Estimated by a model fitted to DFT

At the estimated r2SCAN+rVV10 level, ThRh3 (100) on a Sc2Te3 (001) substrate (remark: this method failed a lab check: work of separation) shows an ideal work of separation (W_sep) of 2.44 J/m2.
According to estimated r2SCAN+rVV10, Tl (0001) on a ScNi2 (100) substrate has an ideal work of separation (W_sep) of 2.08 J/m2.
According to estimated r2SCAN+rVV10, YPd3 (110) on a La2O2S (01-11) substrate (remark: this method failed a lab check: work of separation) has an ideal work of separation (W_sep) of 1.38 J/m2.
At the estimated r2SCAN+rVV10 level, P63/mmc Ti(10-11) on R-3 MgTiO3(01-12) (remark: this method failed a lab check: work of separation) shows an ideal work of separation (W_sep) of 2.59 J/m2.